Machine-learning estimates, not calculations

Q: What does estimated DFT-HSE06 give for a Cu–K defect pair (Cu_i–K_Hf) in polar orthorhombic HfO2 in Pca21, No. 29?
A: The binding energy (positive if they attract) (K_Hf(-3) + Cu_i(+1) → K_Hf–Cu_i(-2)) is 0.93 eV.